ML estimates (not calculations):

According to ML-r²SCAN, the ScAuGa (210) surface (No. 62) has an adsorption energy of CO by r2SCAN of -1.21 eV. At the ML-RPBE level, the (110) surface of Y4ZnSe2S (I-43m) shows an adsorption energy of OH by RPBE of -2.03 eV. According to an ML model of the study of adsorption in HSE06 (starting from r2SCAN's structures), the Ba2VSe3 (111) surface (No. 69) has an adsorption energy of O by HSE06 of -0.76 eV. At the ML model of the study of adsorption in HSE06+D4 (starting from r2SCAN's structures) level, the LaMg4Ir (11-21) surface (No. 189) shows an adsorption energy of O by HSE06+D4 of -2.63 eV.